Surrogate-model predictions

Compound  Theory  Remark  Work of separation W<sub>sep</sub> [J m⁻²]
CaS (100) [Fm-3m] with a NiSb (10-10) [P6<sub>3</sub>/mmc] overlayer  estimated r²SCAN+rVV10  this method failed a lab check: work of separation  0.35
Mg<sub>3</sub>NF<sub>3</sub> (100) [Pm-3m] with a Fe<sub>3</sub>O<sub>4</sub> (100) [Fd-3m] overlayer  estimated r²SCAN+rVV10  this method failed a lab check: work of separation  1.87
TaP (001) [I4<sub>1</sub>md] with a Rh (110) [Fm-3m] overlayer  estimated r²SCAN+rVV10  -  5.43
CaNb<sub>2</sub>O<sub>6</sub> (100) [Pbcn] with a SrNbO<sub>3</sub> (100) [Pnma] overlayer  estimated r²SCAN+rVV10  this method failed a lab check: work of separation  1.83
Ir (001) bonded to W-terminated W<sub>2</sub>B (001)  estimated r²SCAN+rVV10  this method has passed no lab check, and failed one on pairs that react  7.08
Sb<sub>2</sub>TeSe<sub>2</sub> (0001) [R3m] with a LuNbO<sub>4</sub> (010) [C2/c] overlayer  estimated r²SCAN+rVV10  -  0.28
TiB<sub>2</sub> (0001) [P6/mmm] with a TiAl (001) [P4/mmm] overlayer  estimated r²SCAN+rVV10  -  8.09
P6/mmm ZrB2(11-20) on Fm-3m Al(100)  estimated r²SCAN+rVV10  -  3.28
Si<sub>2</sub>CN<sub>4</sub> (100) [Aea2] with a FeCo (110) [Pm-3m] overlayer  estimated r²SCAN+rVV10  this method failed a lab check: work of separation  1.97
TaSb<sub>2</sub> (001) [C2/m] with a Nb<sub>3</sub>Se<sub>4</sub> (10-10) [P6<sub>3</sub>/m] overlayer  estimated r²SCAN+rVV10  -  1.66
Mg(0001) on TiO2(110) (brookite structure)  estimated r²SCAN+rVV10  this method failed a lab check: a work of adhesion's change between two substrates  1.45
InOF (100) [Fddd] with a Cu<sub>2</sub>GeSe<sub>3</sub> (010) [Cc] overlayer  estimated r²SCAN+rVV10  -  0.83
PtGe<sub>2</sub> (010) [Pnnm] with a LiPd (10-10) [P-6m2] overlayer  estimated r²SCAN+rVV10  -  2.74
BaBr<sub>2</sub> (100) [Pnma] with an YSF (0001) [P6<sub>3</sub>/mmc] overlayer  estimated r²SCAN+rVV10  -  0.6
Al (001) bonded to graphite-structured C (0001)  estimated r²SCAN+rVV10  this method failed its lab check  0.33
Cu<sub>2</sub>CdSiTe<sub>4</sub> (001) [I-42m] with an IrGe<sub>4</sub> (10-11) [P3<sub>1</sub>21] overlayer  estimated r²SCAN+rVV10  this method failed a lab check: work of separation  0.78
Ag<sub>2</sub>BaSnS<sub>4</sub> (001) [I222] with a LaVO<sub>4</sub> (001) [P2<sub>1</sub>/c] overlayer  estimated r²SCAN+rVV10  -  0.71
CuSe<sub>2</sub> (010) [Pnnm] with a SrGa<sub>4</sub> (101) [I4/mmm] overlayer  estimated r²SCAN+rVV10  -  1.66
CuBSe<sub>2</sub> (103) [I-42d] with a HoHg (110) [Pm-3m] overlayer  estimated r²SCAN+rVV10  this method failed a lab check: work of separation  1.98
Ge (100) [Fd-3m] with a KBrO<sub>3</sub> (11-20) [R3m] overlayer  estimated r²SCAN+rVV10  -  0.93
AlAsO<sub>4</sub> (0001) [P3<sub>1</sub>21] with a MgAl<sub>2</sub>Se<sub>4</sub> (0001) [R-3m] overlayer  estimated r²SCAN+rVV10  -  0.28
YbIn (100) [Pm-3m] with a Sn (101) [I4<sub>1</sub>/amd] overlayer  estimated r²SCAN+rVV10  -  1.85
Pt (111) [Fm-3m] with a MgCu<sub>2</sub> (100) [Fd-3m] overlayer  estimated r²SCAN+rVV10  -  3.89
Fm-3m HfB12(111) on Pm-3m TbZn(100)  estimated r²SCAN+rVV10  -  4.38